A fitted model's guesses for known or invented materials:

At the ML-DFT (r2SCAN) level, AlMg₂LaGe in I4mm, No. 107 shows an energy of formation of -0.5 eV/atom.
At the ML-r2SCAN+rVV10 level, CdF₂·H₂O in C2, No. 5 shows an energy of formation of -1.8 eV/atom.